According to ML-r²SCAN, VPd2Pt4 (C2/m) has a longitudinal acoustic velocity of 4.57 km/s.

According to ML-r²SCAN, Fe<sub>2</sub>Ge<sub>2</sub>Mo<sub>7</sub>As<sub>6</sub> (R-3m, #166) has a longitudinal acoustic velocity of 5.69 km/s.

According to ML-r²SCAN, NiMnLaSi<sub>2</sub> (I-4m2, #119) has a longitudinal acoustic velocity of 5.81 km/s.

According to ML-r²SCAN, IrPd<sub>3</sub>Mg (Immm, #71) has a longitudinal acoustic velocity of 4.74 km/s.

At the ML-r²SCAN level, Ga<sub>2</sub>Ru<sub>3</sub>Ba (P6/mmm, #191) shows a longitudinal acoustic velocity of 4.76 km/s.

At the ML-r²SCAN level, Fe32Pt3Au (Pm) shows a longitudinal acoustic velocity of 5.18 km/s.

According to ML-r2SCAN+U, BaZnMnF6 (P312) has a longitudinal acoustic velocity of 4.67 km/s.

At the ML-r²SCAN level, Pt<sub>4</sub>CuPd<sub>2</sub> (C2/m, #12) shows a longitudinal acoustic velocity of 4.30 km/s.

According to ML-r²SCAN, Ir<sub>5</sub>Al<sub>4</sub> (I4/mmm, #139) has a longitudinal acoustic velocity of 5.41 km/s.

According to ML-r2SCAN+U, PtMgCa<sub>2</sub>O<sub>6</sub> (C2/m, #12) has a longitudinal acoustic velocity of 6.22 km/s.

According to ML-r²SCAN, CoFeCu (P4/nmm) has a longitudinal acoustic velocity of 5.75 km/s.

According to ML-r²SCAN, Ni<sub>4</sub>Ca<sub>7</sub>Ge<sub>13</sub> (P4/m, #83) has a longitudinal acoustic velocity of 4.99 km/s.

According to ML-r²SCAN, PtMgLiO<sub>4</sub> (Imma, #74) has a longitudinal acoustic velocity of 5.27 km/s.

At the ML-r²SCAN level, Sc3Tl3IrIn2 (P-62m) shows a longitudinal acoustic velocity of 3.60 km/s.

According to ML-r²SCAN, Pd<sub>4</sub>Ni<sub>4</sub>Cu<sub>4</sub>Sr<sub>9</sub> (R-3m, #166) has a longitudinal acoustic velocity of 3.61 km/s.

According to ML-r2SCAN+U, Ni<sub>7</sub>Te<sub>6</sub>O<sub>18</sub>Br<sub>2</sub> (R-3, #148) has a longitudinal acoustic velocity of 4.14 km/s.

At the ML-r²SCAN level, Sc<sub>2</sub>Ca<sub>2</sub>La<sub>3</sub>Si<sub>4</sub> (Immm, #71) shows a longitudinal acoustic velocity of 5.18 km/s.

At the ML-r²SCAN level, LaPd5Si2 (I4/mmm) shows a longitudinal acoustic velocity of 4.65 km/s.

At the ML-r²SCAN level, FeTiCa<sub>2</sub>S<sub>6</sub> (P2<sub>1</sub>/c, #14) shows a longitudinal acoustic velocity of 6.06 km/s.

At the ML-r²SCAN level, Al<sub>4</sub>FeAu<sub>3</sub>La<sub>2</sub> (P-4m2, #115) shows a longitudinal acoustic velocity of 4.17 km/s.

According to ML-r²SCAN, AlGaPt<sub>2</sub>Sr (I-4m2, #119) has a longitudinal acoustic velocity of 3.80 km/s.

According to ML-r2SCAN+U, MoInF<sub>6</sub> (R-3, #148) has a longitudinal acoustic velocity of 3.29 km/s.

According to ML-r²SCAN, Mg<sub>2</sub>Ca<sub>2</sub>SbAsF<sub>2</sub> (P4mm, #99) has a longitudinal acoustic velocity of 5.13 km/s.

At the ML-r2SCAN+rVV10 level, BaSnSe2F (P4/nmm) shows a longitudinal acoustic velocity of 3.49 km/s.